# A fitted model's guesses for possibly hypothetical materials (not calculations)

We ran ML-r²SCAN+rVV10 with HSE06 band edges on W(110) in contact with SnO2(101) and found that its barrier height Φ_Bn is -0.28 eV. We ran ML-r²SCAN+rVV10 with HSE06 band edges on Al(001) on ZnO(11−20) (wurtzite structure) and found that its barrier height Φ_Bn is -0.35 eV. We ran ML-r²SCAN+rVV10 with HSE06 band edges on In(101) on BaSO4(001) (baryte structure) and found that its barrier height Φ_Bn is 3.70 eV. We ran ML-r²SCAN+rVV10 with HSE06 band edges on CuPd(110) in contact with CaSnO3(001) and found that its barrier height Φ_Bn is 1.12 eV. When Al3Sc(111) in contact with ThO2(110) is calculated with ML-r²SCAN+rVV10 with HSE06 band edges, the barrier height Φ_Bn is 2.32 eV. We ran ML-r²SCAN+rVV10 with HSE06 band edges on Ir(111) in contact with HfSiO4(100) and found that its barrier height Φ_Bn is 3.27 eV. We ran ML-r²SCAN+rVV10 with HSE06 band edges on Ir(111) in contact with KTaO3(110) and found that its barrier height Φ_Bn is 0.14 eV. When NiAl(110) in contact with bixbyite-type In2O3(110) is calculated with ML-r²SCAN+rVV10 with HSE06 band edges, the barrier height Φ_Bn is -0.34 eV. When Au(001) on Na2O(110) (antifluorite structure) is calculated with ML-r²SCAN+rVV10 with HSE06 band edges, the barrier height Φ_Bn is 1.60 eV. When Pt(001) in contact with Ca-terminated CaTiO3(010) is calculated with ML-r²SCAN+rVV10 with HSE06 band edges, the barrier height Φ_Bn is 1.53 eV. We ran ML-r²SCAN+rVV10 with HSE06 band edges on Al3Sc(111) on MgSiN2(100) (β-NaFeO2 structure) and found that its barrier height Φ_Bn is 2.71 eV. When Sn(100) in contact with Li3PO4(010) is calculated with ML-r²SCAN+rVV10 with HSE06 band edges, the barrier height Φ_Bn is 4.56 eV.